Surrogate-model predictions

crystal & theory & remark & work of separation [J/m²] \\
\hline
Fm-3m Co2FeAl(111) on I41md NbAs(103) & estimated r2SCAN+rVV10 & - & 3.24 \\
hexagonal BN (0001) on a monoclinic ZnSiO$_3$ (100) substrate & estimated r2SCAN+rVV10 & - & 0.57 \\
trigonal ZrTe$_2$ (0001) on a tetragonal CuInSe$_2$ (110) substrate & estimated r2SCAN+rVV10 & this method failed a lab check: work of separation & 0.22 \\
Fm-3m NbC(100) on R-3m SrZrN2(10-14) & estimated r2SCAN+rVV10 & this method failed a lab check: work of separation & 1.13 \\
orthorhombic V$_6$Si$_5$ (010) on an orthorhombic TiSi (110) substrate & estimated r2SCAN+rVV10 & - & 4.59 \\
NaCl-type NaH (100) on a trigonal Cs$_2$PtC$_2$ (11$\bar{2}$0) substrate & estimated r2SCAN+rVV10 & - & 0.38 \\
Pm-3m Ni3Si(110) on F-43m TiNiSn(110) & estimated r2SCAN+rVV10 & this method failed a lab check: work of separation & 4.26 \\
δ-Ni$_2$Si (101) on a trigonal Ge$_2$As$_2$Te$_5$ (0001) substrate & estimated r2SCAN+rVV10 & this method failed a lab check: work of separation & 1.34 \\
cubic AlP (110) on a double perovskite Ca$_3$WO$_6$ (001) substrate & estimated r2SCAN+rVV10 & - & 1.67 \\
Cmcm VB(010) on P42/mnm MnO2(110) & estimated r2SCAN+rVV10 & this method failed a lab check: work of separation & 3.87 \\
hexagonal Be (0001) on a cubic BeS (111)B substrate & estimated r2SCAN+rVV10 & this method failed a lab check: work of separation & 0.68 \\
film of Ce (001) on LaPO$_4$ (010) & estimated r2SCAN+rVV10 & this method failed a lab check: a work of adhesion's change between two substrates & 0.88 \\